crystal, symmetry, method, ion-clamped dielectric constant
Ta₂AlGaO₈, P1, ML-DFT-HSE06, 4.22
SrSnF6, R-3, ML-DFT-HSE06, 1.92
CsAg3S2, P-3m1, ML-DFT-HSE06, 4.49
BiSnF7, P21/c, ML-DFT-HSE06, 2.48
CaW₂O₄, Pbcm, ML-r²SCANh, 6.21
Mg4SnO5, Cmcm, ML-r²SCAN and r²SCAN+rVV10, 4.36
Li2Ti12O25, P1, ML-DFT-HSE06, 4.58
LaInTeO6, P312, "ML-HSE06, on the structure from r²SCAN+U", 3.54